Properties predicted by machine learning for possibly hypothetical materials

ML-r2SCAN with HSE06 band edges predicts that CuGa2 on top of 4H-SiC(0001) (remark: this method failed a lab check) has an n-SBH of 1.47 eV.
ML-r2SCAN with HSE06 band edges predicts that YC2 on top of Ge(111) (remark: this method failed a lab check) has an n-SBH of 0.44 eV.
ML-r2SCAN with HSE06 band edges gives NbCr2 on top of GaAs(001) (remark: this method failed a lab check) an n-SBH of 0.61 eV.
ML-r2SCAN with HSE06 band edges gives Sc5Si3 on top of Si(001), with Sc segregated at the interface (remark: this method failed a lab check) an n-SBH of 0.16 eV.
ML-r2SCAN with HSE06 band edges predicts that Yb3Ge5 on top of ZnS(110) (remark: this method failed a lab check) has an n-SBH of 1.06 eV.
ML-r2SCAN with HSE06 band edges gives VSi2 on top of H-terminated diamond(110) (remark: this method failed a lab check) an n-SBH of 4.91 eV.
ML-r2SCAN with HSE06 band edges predicts that FeB4 on top of InGaAs2(001) (remark: this method failed a lab check) has an n-SBH of -0.09 eV.
ML-r2SCAN with HSE06 band edges gives Ta3B4 on top of AlN(000-1) (remark: this method failed a lab check) an n-SBH of 2.17 eV.
ML-r2SCAN with HSE06 band edges gives W2B on top of Si(001) (remark: this method failed a lab check) an n-SBH of 0.49 eV.
ML-r2SCAN with HSE06 band edges gives TiCu on top of Si(001), with Te segregated at the interface (remark: this method failed a lab check) an n-SBH of 0.26 eV.
ML-r2SCAN with HSE06 band edges predicts that VH2 on top of ZnS(001) (remark: this method failed a lab check) has an n-SBH of 1.19 eV.
ML-r2SCAN with HSE06 band edges predicts that ScB12 on top of O-terminated diamond(001) (remark: this method failed a lab check) has an n-SBH of 3.31 eV.